Properties predicted by machine learning for known or invented materials.

Br2 Ca1 Eu1 H2 O2 (No. 156); ML-r2SCAN meta-GGA; estimated band-gap energy 0.6 eV